Machine-learning estimates, not calculations

tetragonal MgF2(100) on top of 2H delafossite AgAlO2(10-10) by ML-predicted r²SCAN+rVV10 -> interfacial work of separation 0.43 J/m^2
cubic SrHg(100) on top of cubic GaP(110) by ML-predicted r²SCAN+rVV10 (remark: this method failed a lab check: work of separation) -> interfacial work of separation 1.43 J/m^2
rutile-type IrO2(101) on top of cubic TiW(100) [bcc (100)] by ML-predicted r²SCAN+rVV10 -> interfacial work of separation 5.32 J/m^2
antiperovskite Ti3AlC(100) on top of hexagonal LiPd(10-10) by ML-predicted r²SCAN+rVV10 -> interfacial work of separation 3.34 J/m^2
tetragonal Pd4S(100) on top of trigonal GeO2(10-10) by ML-predicted r²SCAN+rVV10 (remark: this method failed a lab check: work of separation) -> interfacial work of separation 2.53 J/m^2
cubic LiZn(110) on top of cubic YPd3(100) by ML-predicted r²SCAN+rVV10 -> interfacial work of separation 3.18 J/m^2
tetragonal Mo3B2(100) on top of cubic ScAl3(110) by ML-predicted r²SCAN+rVV10 -> interfacial work of separation 3.99 J/m^2
V(110) on MgGa2O4(001) (spinel structure) by ML-predicted r²SCAN+rVV10 (remark: this method failed a lab check: a work of adhesion's change between two substrates) -> interfacial work of separation 1.88 J/m^2
brownmillerite Ca2Al2O5(010) on top of B1 KI(100) by ML-predicted r²SCAN+rVV10 -> interfacial work of separation 0.55 J/m^2
hexagonal MgB2(0001) on top of anti-ThCr2Si2-type Gd2BiO2(103) by ML-predicted r²SCAN+rVV10 -> interfacial work of separation 2.25 J/m^2
I41/amd WB(112) on Cmce KO(111) by ML-predicted r²SCAN+rVV10 (remark: this method failed a lab check: work of separation) -> interfacial work of separation 0.6 J/m^2
P-31c Ti3O(0001) on Cmcm BaPd(010) by ML-predicted r²SCAN+rVV10 -> interfacial work of separation 2.11 J/m^2